Output of a DFT surrogate for possibly hypothetical materials (not first-principles results)

ML-r2SCAN predicts that ordered Fe2Ge0.5Si0.5 (P3_121) has a volume magnetization μ_0M of 1.538 T.

ML-r2SCAN gives CoCsO10P2U (P-1) a total infrared intensity of 11683 km/mol.

ML-r2SCAN+rVV10 predicts that AgCu3Ga3P11Rb20 (P-1) has a cohesive energy per atom of 2.53 eV/atom.

ML-r2SCAN gives Ag2CuO4P (C2/c) a Debye temperature T_D of 255 K.

ML-r2SCAN+rVV10 gives Pm-3m TmMg(100) on Fm-3m ThO2(111), fit 3 a minimum interfacial distance of 2.17 Å.

ML-r2SCAN gives B3GaGe2In19 (Cm) an imaginary dielectric function ε_2 (interband only) at 1.5 eV of 45.4.

ML-r2SCAN gives CuSe3SnTb (Pnma) an elastic stiffness constant C11 of 81 GPa.

ML-r2SCAN+rVV10 shifted to the HSE06 gap predicts that BCa2ScTe5 (Imm2) has an ideal solar cell efficiency for a 0.5 μm thick absorber with direct absorption only of 23.6 %.

ML-r2SCAN gives B15Ca7Cu21Y4 (P-1) an imaginary part of the dielectric function at 633 nm of 12.9.

ML-r2SCAN+rVV10 predicts that AsBa6Sb2Se3 (C2/m) has a density of states at the Fermi level of 0.462 per eV per atom.

ML-r2SCAN+U predicts that CaF4Ni (Cmc2_1) has a splitting between the top valence band and the next same-spin band of 0.003 eV.

ML-r2SCAN gives Am2Ba3O12Sb2Sr (R3) an effective mass of holes in the a–b plane of 5.5 mₑ.

ML-r2SCAN predicts that Al2O7Zr2 (C2/m) has a bulk modulus B of 157 GPa.

ML-r2SCAN gives AgF11Y2 (Ibam) an electron effective mass along the c axis of 3.9 mₑ.

ML-HSE06 gives hafnium pyroarsenate (HfAs2O7) (Pnna) an estimated band gap with SOC of 5.83 eV.

ML-r2SCAN gives CsSn4(VO4)3 (R3c) (at 300 K) an isochoric heat capacity Cv of 1.87 MJ/(m³ K).